These calculated values have been blurred a little, so none is exact.

In this work, the metastable (3+/2+) thermodynamic transition level above the valence band edge for a sulfur–vacancy defect pair (S(O)–Vac(Ga)) in beta-gallium(III) oxide (C2/m) (remark: S_O–v_Ga(+3) can rearrange into a lower defect; S_O–v_Ga can rearrange into a lower defect) at the approximate HSE06 level is about 3.44 eV.
The metastable (4+/3+) thermodynamic transition level above the valence band edge that approximate r2SCAN assigns to a carbon–scandium defect pair (C(O)–Sc(Hf)) in HZO (HfZrO4) (Pc, ordered alloy) (remark: the host may rearrange around C_O–Sc_Hf(+3)) is 1.1 eV.
Based on approximate HSE06, the metastable (0/−) thermodynamic transition level above the valence band edge for an aluminum–nitrogen defect pair (Al(Sn)–N(O)) in cassiterite (stannic oxide) (remark: the host may rearrange around Al_Sn–N_O(0)) is estimated at 1.05 eV.
The metastable (2−/3−) thermodynamic transition level above the valence band edge that approximate HSE06 assigns to Si on Hf's site next to Y on Hf's site in HfO2 (Pca21) is 5.38 eV.
Method: approximate r2SCAN; property: metastable (2+/+) thermodynamic transition level above the valence band edge; structure: a germanium–germanium defect pair (Ge(La)–Ge(La)) in hexagonal lanthana (P-3m1); value: 3.04 eV.
With exchange and correlation described by approximate r2SCAN, the metastable (+/0) thermodynamic transition level above the valence band edge for S on O's site next to a vacancy of O in wurtzite ZnO (P63mc) is 0.42 eV.
Note that the approximate r2SCAN metastable (−/2−) thermodynamic transition level above the valence band edge for B on Si's site next to a vacancy of N in β-Si3N4 (P63/m) (remark: B_Si–v_N(-2) has rearranged away from the named sites) is 3.7 eV.
Approximate HSE06 | an aluminum–tantalum defect pair (Al(Hf)–Ta(Hf)) in hafnia (HfO2) (Pca21) (remark: some electrons of Al_Hf–Ta_Hf(-8) may be the host's own; Al_Hf–Ta_Hf(-8) may not be converged) | metastable (7−/8−) thermodynamic transition level above the valence band edge | about 6.06 eV
For reference, the approximate r2SCAN metastable (−/2−) thermodynamic transition level above the valence band edge for a strontium–yttrium defect pair (Sr(Zr)–Y(Zr)) in monoclinic zirconium dioxide (P21/c) (remark: the host may rearrange around Sr_Zr–Y_Zr(-1)) is 1.33 eV.
We consider a hafnium–phosphorus defect pair (Hf(Si)–P(Si)) in β-silicon nitride (P63/m), for which the approximate r2SCAN metastable (−/2−) thermodynamic transition level above the valence band edge is about 4.29 eV.
The table lists the approximate r2SCAN metastable (6+/5+) thermodynamic transition level above the valence band edge for a sulfur–silicon defect pair (S(O)–Si(Hf)) in monoclinic hafnia (P21/c) (remark: a level of S_O–Si_Hf may be missing) as 0.41 eV.
Turning to F on O's site next to interstitial H in wurtzite BeO (P63mc) (remark: some electrons of F_O–H_i(-4) may be the host's own; F_O–H_i(-4) may not be converged), the approximate r2SCAN metastable (3−/4−) thermodynamic transition level above the valence band edge amounts to 8.15 eV.
The approximate HSE06 metastable (3−/4−) thermodynamic transition level above the valence band edge for a silicon–strontium defect pair (Si(Hf)–Sr(Hf)) in ferroelectric orthorhombic hafnia (remark: some electrons of Si_Hf–Sr_Hf(-4) may be the host's own) is about 5.29 eV.
We report the approximate r2SCAN metastable (0/−) thermodynamic transition level above the valence band edge for Al on Zr's site next to N on O's site in HfZrO4 (Pc, an ordered alloy) as 1.21 eV.
With the approximate r2SCAN functional, the metastable (3+/2+) thermodynamic transition level above the valence band edge for a carbon–germanium defect pair (C(O)–Ge(Al)) in alpha-aluminum oxide (R-3c) (remark: C_O–Ge_Al(+3) has rearranged away from the named sites) works out to 1.4 eV.
